## PdAuSb2N4 (Pmm2)
ML-r²SCAN results
bulk modulus: 81 GPa

## Sr2Ag3Mg (Cm)
ML-r²SCAN results
bulk modulus: 38.6 GPa

## Sb2Te (R-3m)
ML-r2SCAN+rVV10 results
bulk modulus: 31.5 GPa

## KZr₆C₂N₂O₄ (Pm, monoclinic)
ML-r²SCAN results
bulk modulus: 111 GPa

## Cr₂Ni₃B₃Ru (Cmcm, orthorhombic)
ML-r2SCAN+rVV10 results
bulk modulus: 248 GPa

## La₆ScIn (P4/mmm, tetragonal)
ML-r²SCAN results
bulk modulus: 31.4 GPa

## Th₂ZrTaON₅ (P2₁, monoclinic)
ML-r²SCAN results
bulk modulus: 208 GPa

## Ca₂Al₂In (Immm, orthorhombic)
ML-r²SCAN results
bulk modulus: 45.7 GPa

## Hf₂VW₃ (P4/mmm, tetragonal)
ML-r²SCAN results
bulk modulus: 190 GPa

## TaVCo₂Si₂ (P4̄m2, tetragonal)
ML-r²SCAN results
bulk modulus: 218 GPa

## Ba₇Ru₈O₂₈ (R3̄m, rhombohedral)
ML-r²SCAN results
bulk modulus: 106 GPa

## TbSrMg (P-62m)
ML-r²SCAN results
bulk modulus: 26.5 GPa